Learned estimates of DFT results for possibly hypothetical materials

Ag2 Cd1 Ge1 Se1 Te3 (Cm, No. 8), hydrogen interstitial defect (Hᵢ), in the growth environment that most promotes this defect; ML-r2SCAN+rVV10 with HSE06 band edges (remark: further charges may be stable); E_form (EF at midgap): 1.5 eV
B1 Ca1 Mg2 N3 (P4/mmm, No. 123), single Ca ↔ Mg site swap, charge: 0; ML-r²SCAN; formation energy of a close antisite pair: 0.9 eV
Ca1 Np1 Rb2 S4 (P2/m, No. 10); ML-r2SCAN+rVV10; CBM effective mass: 7 m_0
amorphous Ta78P22 oxide; ML-r²SCAN (remark: a learned potential made the glass); static relative permittivity: 15
C1 Nb3 Si3 W2 (I4̄m2, No. 119); ML-r²SCAN; ħω_p: 3.6 eV
Ag1 Ga2 Y1 Zn1 (I4̄m2, No. 119); ML-r²SCAN; ħω_p: 5.9 eV
F22 Hf4 Lu1 Y1 (P6₃22, No. 182); ML-r²SCAN; heat of formation: -3.9 eV atom⁻¹
indium(III) phosphide (P6₃mc, No. 186), (101̄0)-oriented surface, from the bulk band edges; ML-r²SCAN; E_vac − E_VBM: 5.3 eV